# Surrogate-model predictions for possibly hypothetical materials (not simulated directly)

[ML-r2SCAN+rVV10] amorphous In67Si18W10Mg5 oxide (remark: a learned potential made the glass): modulus of elasticity in tension = 92 GPa
[ML-r2SCAN+rVV10] polar orthorhombic hafnia-type HfO₂(210)–Re(0001) interface (remark: this method failed a lab check): work of separation = 1.6 J m-2
[ML-HSE06] amorphous Se52Al42Y6 oxide (remark: a learned potential made the glass): predicted gap with tail states = 4.7 eV
[an ML model of a dielectric-dependent hybrid + SOC] KSbO₃/KNbₓSb₁₋ₓO₃ (x = 0.5) on a (001) PbHfO₃ substrate (remark: this method failed a lab check): ΔE_v (KSbO₃ relative to KNb₀.₅Sb₀.₅O₃) = 0.1 eV